Q: What does ML-DFT (r2SCAN) give for the InAlP2 (001)/IrGe interface?
A: The energy per unit interface area is 0.84 J m⁻².

Q: What does ML-DFT (r2SCAN) give for ScHfZr2 (space group R3m)?
A: The estimated bandgap is 0.00 eV.

Task: estimate the ML-r2SCAN with HSE06's shift result for Al-Si-Ti-O glass (cation ratio Al:Si:Ti = 82:9:9) (remark: a learned potential made the glass; this method failed a lab check).
Answer: estimated Tauc optical gap 4.33 eV

Task: estimate the ML-GW (G0W0@r2SCAN) result for Hg3Cu2CaSeS4 (space group P1, triclinic).
Answer: estimated bandgap 0.82 eV

Q: What does ML-r2SCAN+rVV10 with HSE06 band edges give for monolayer Sb2Te3 on Co(0001) (remark: this method failed a lab check)?
A: The n-SBH is -0.35 eV.

Task: estimate the ML-DFT (r2SCAN) result for Al2CaGeO6 (space group C2/c, monoclinic).
Answer: hole effective mass mh* 3.18 m₀

Task: estimate the ML-r2SCAN+rVV10 with HSE06 band edges result for a film of cubic ScAs (100) on hexagonal K3As (10-10) (remark: this method failed a lab check).
Answer: n-SBH 0.34 eV

Task: estimate the ML-r2SCAN with HSE06 band edges result for a Zr_La center in CoLaN3 (space group P2_1/c, monoclinic) (in the growth that favours it most) (remark: further charges may be stable).
Answer: defect formation enthalpy with the Fermi energy at midgap 1.42 eV

Q: What does ML-r2SCAN+rVV10 give for Li(110) on TaN(001) (rock salt structure) (remark: this method failed a lab check)?
A: The work of separation W_sep is 1.83 J m⁻².

Task: estimate the ML-r2SCAN+D3 result for amorphous Al21Ge28Se51 (remark: a learned potential made the glass).
Answer: estimated bandgap without tail states 1.82 eV

Task: estimate the ML-DFT (r2SCAN) result for AuSm3O6 (space group P-1, triclinic) (temperature: 300).
Answer: average LTC at 300 K excluding isotope scattering, from r2SCAN Boltzmann transport calculations 6.0 W/(m·K)

Q: What does ML-DFT (r2SCAN) give for amorphous Si84Al10Ge6 oxide (remark: a learned potential made the glass)?
A: The εs is 4.07.